Estimated by a model fitted to DFT

## β-Ga2O3, Cl on O's site next to interstitial Ni
surrogate HSE06 results
remark: shallow levels aren't counted
charge transition level (+2/+1) below the conduction band minimum: 1.37 eV